According to ML-r²SCAN with hybrid band edges, amorphous Lu₀.₉Zr₀.₁O₁.₅₅/GaSb (remark: a learned potential made the glass; this method failed a lab check) has an electron barrier of 2.2 eV.

According to ML-r²SCAN, Cs₄FeRuO₆ in Amm2 has a formation energy of -1.6 eV per atom.